Estimates for ideal, clean interfaces

| Compound | Functional | Remark | Work of separation [J/m²] |
|---|---|---|---|
| PtSb(10-10)/Ta<sub>3</sub>Al<sub>2</sub>C(110) junction | surrogate r²SCAN+rVV10 | - | 2.99 |
| P63/mmc Ti3Al(10-10) on Fm-3m GdSb(100) | surrogate r²SCAN+rVV10 | - | 2.62 |
| Al(111) bonded to Hf-terminated orthorhombic perovskite-type SrHfO<sub>3</sub>(101) | surrogate r²SCAN+rVV10 | this method failed a lab check: a work of adhesion's change between two substrates | 1.31 |
| Nb<sub>3</sub>B<sub>4</sub>(001)/RbCl(100) junction | surrogate r²SCAN+rVV10 | this method failed a lab check: work of separation | 0.45 |
| Co<sub>2</sub>FeAl(110)/NiMnSb(110) junction | surrogate r²SCAN+rVV10 | - | 3.97 |
| Cmcm YGe3(021) on P4/mmm TaRu(111) | surrogate r²SCAN+rVV10 | - | 3.61 |
| Ti(0001)/YB<sub>6</sub>(111) junction | surrogate r²SCAN+rVV10 | - | 4.42 |
| NiSb(10-10)/Zr(10-10) junction | surrogate r²SCAN+rVV10 | - | 3.45 |